Rough figures, taken from calculations and perturbed at random

Within approximate HSE, the magnesium-carbon pair (Mg_Si–C_Si) in α-quartz silicon(IV) oxide (remark: C_Si–Mg_Si can rearrange into a lower defect; some electrons of C_Si(-2) may be the host's own; the host may rearrange around C_Si(-2)) is found to have an E_bind for Fermi level at the conduction band minimum (energy released on pairing) of 0.71 eV.

Within approximate HSE, the titanium-silicon pair (Ti_Hf–Si_Hf) in hafnium(IV) silicate (I4₁/amd) is found to have a transition level ε(0/-) measured from the VBM of 3.91 eV.

Within approximate HSE, the fluorine-magnesium pair (Fᵢ–Mg_Si) in 4H-carborundum is found to have an E_bind for Mg_Si⁻ + Fᵢ⁺ -> (Mg_Si–Fᵢ)⁰ (energy released on pairing) of 2.91 eV.

Within approximate HSE, Mg on Hf's site next to Sn on Hf's site in monoclinic HfO2 (P21/c) (remark: the host may rearrange around Mg_Hf–Sn_Hf(+1); a lower state of Mg_Hf–Sn_Hf(+1) may be missing; the host may rearrange around Mg_Hf(+1)) is found to have an E_bind for Mg_Hf⁺ + Sn_Hf⁰ -> (Mg_Hf–Sn_Hf)⁺ (energy released on pairing) of 0.45 eV.

The vacancy-germanium pair (V_Ga–Ge_Ga) in gallium mononitride was studied in approximate HSE, where its E_bind for Fermi level at the valence band maximum (energy released on pairing) equals -0.3 eV.

Within approximate HSE, diffusion of interstitial argon in rhombohedral lanthanum aluminium oxide (R3̄c) (net charge 0) is found to have a 3D migration energy barrier E_m of 0.66 eV.

The zirconium-fluorine pair (Zr_La–F_O) in hexagonal lanthanum sesquioxide (P3̄m1) was studied in approximate HSE, where its E_bind for Fermi level in the middle of the gap (energy released on pairing) equals 0.39 eV.

Within approximate HSE, the hydrogen-titanium pair (Hᵢ–Ti_Hf) in ordered Hf₀.₅Zr₀.₅O₂ (Pc) (atomically ordered alloy) is found to have an E_bind for Fermi level in the middle of the gap (energy released on pairing) of 0.4 eV.

Within approximate HSE, the oxygen-boron pair (Oᵢ–B_Si) in zinc-blende Si₀.₅Ge₀.₅ (F4̄3m) (atomically ordered alloy) (remark: B_Si(-1) can rearrange into a lower defect) is found to have an E_bind for neutral defects (energy released on pairing) of -0.31 eV.

The tin-platinum pair (Sn_Si–Pt_Si) in elemental silicon was studied in approximate HSE, where its E_bind for Pt_Si⁺ + Sn_Si⁰ -> (Pt_Si–Sn_Si)⁺ (energy released on pairing) equals 0.19 eV.

The germanium-carbon pair (Ge_Al–C_N) in aluminium nitride was studied in approximate HSE, where its E_bind for C_N⁻ + Ge_Al⁺ -> (C_N–Ge_Al)⁰ (energy released on pairing) equals 1.83 eV.

Within approximate HSE, N on O's site next to a vacancy of Ga in InGaZnO4 (P2/m) (an ordered alloy) (remark: the host may rearrange around N_O–v_Ga(+2); the host may rearrange around N_O(+2); the host may rearrange around v_Ga(0); v_Ga can rearrange into a lower defect) is found to have an E_bind for N_O²⁺ + V_Ga⁰ -> (N_O–V_Ga)²⁺ (energy released on pairing) of 6.22 eV.

The zirconium-zirconium pair (Zr_Y–Zr_Y) in cubic yttrium sesquioxide (Ia3̄) was studied in approximate HSE, where its transition level ε(2+/0) measured from the VBM equals 4.5 eV.

The sodium-sodium pair (Na_Ca–Na_Ca) in calcium difluoride (Fm3̄m) was studied in approximate HSE, where its E_bind for Fermi level in the middle of the gap (energy released on pairing) equals -0.48 eV.

Mg on B's site in h-BN (P63/mmc) was studied in approximate HSE, where its transition level ε(+/0) measured from the VBM equals 1.14 eV.

Within approximate HSE, the zirconium-zinc pair (Zr_In–Zn_In) in c-diindium trioxide is found to have an E_bind for Fermi level at the conduction band minimum (energy released on pairing) of 0.33 eV.

Within approximate HSE, diffusion of interstitial argon in bulk 2H-tungsten(IV) sulfide (P6₃/mmc) (net charge 0) (remark: r2SCAN's barrier changed by -0.38 eV from the smaller supercell to the larger, so it may not be converged in the cell's size) is found to have a 2D migration barrier in the (0 0 1) plane of 1.93 eV.

Within approximate HSE, selenium-site chlorine (Cl_Se) in 2H-tungsten(IV) selenide is found to have a transition level ε(+/0) measured from the VBM of 1.87 eV.

The zirconium-zinc pair (Zr_Al–Zn_Al) in α-aluminum(III) oxide was studied in approximate HSE (remark: Zn_Al–Zr_Al(-3) has rearranged away from the named sites; some electrons of Zn_Al–Zr_Al(-3) may be the host's own), where its E_bind for Fermi level at the conduction band minimum (energy released on pairing) equals -0.17 eV.

Within approximate HSE, the tin-carbon pair (Sn_Ga–C_O) in monoclinic gallium sesquioxide is found to have an E_bind for C_O⁰ + Sn_Ga⁺ -> (C_O–Sn_Ga)⁺ (energy released on pairing) of 0.51 eV.

The hydrogen-strontium pair (Hᵢ–Sr_Zr) in m-zirconium(IV) oxide was studied in approximate HSE (remark: the host may rearrange around Sr_Zr(0)), where its E_bind for neutral defects (energy released on pairing) equals 4.32 eV.

Within approximate HSE, the vacancy-zinc pair (V_O–Zn_Sn) in rutile tin(IV) oxide is found to have an E_bind for Fermi level at the conduction band minimum (energy released on pairing) of 2.22 eV.

In on Ge's site next to a vacancy of Ge in diamond-cubic Ge (Fd-3m) was studied in approximate HSE, where its transition level ε(2-/3-) measured from the VBM equals 0.3 eV.

Ga on Mg's site next to a vacancy of O in MgO (Fm-3m) was studied in approximate HSE, where its transition level ε(2+/+) measured from the VBM equals 2.66 eV.

Within approximate HSE, diffusion of interstitial hafnium in α-quartz germanium(IV) oxide (P3₁21) (doubly positive) (remark: The program warned of excitonic_instability at the lowest form or on the highest hop, so an electronic state may not be the lowest; At the highest saddle the closed shell isn't the lowest electronic state) is found to have an energy barrier for migration along [0 0 1] of 2.31 eV.

Within approximate r²SCAN, diffusion of interstitial cobalt in orthorhombic disilicon dinitride oxide (Cmc2₁) (singly positive, unpaired electrons: 2) is found to have an energy barrier for migration along [0 0 1] of 0.13 eV.

The vacancy-silicon pair (V_Ga–Si_In) in CuAu-type In₀.₅Ga₀.₅As (atomically ordered alloy) was studied in approximate HSE (remark: Si_In–v_Ga can rearrange into a lower defect; v_Ga can rearrange into a lower defect), where its E_bind for Fermi level at the conduction band minimum (energy released on pairing) equals 0.28 eV.

The vacancy-zinc pair (V_O–Zn_Cu) in cuprite (red copper oxide) was studied in approximate HSE, where its transition level ε(0/-) measured from the VBM equals 1.96 eV.

O on As's site next to a vacancy of Ga in zinc-blende GaAs (F-43m) was studied in approximate HSE, where its transition level ε(0/-) measured down from the CBM equals 1.29 eV.